a CaAl2 contact on ZnO(10-10) was studied in ML-r²SCAN with HSE06 band edges (remark: this method failed a lab check), where its electron barrier equals -0.32 eV.

Within ML-HSE, PbHfBr6 in C2, #5 is found to have a predicted band gap of 4.00 eV.

Within ML-r²SCAN and r²SCAN+rVV10, K3BeCl5 in F-43c, #219 is found to have a static dielectric constant of 5.34.

a Ni(100) contact to 1L-SnSe was studied in ML-r²SCAN+rVV10, where its unrelaxed work of separation equals 2.90 J/m².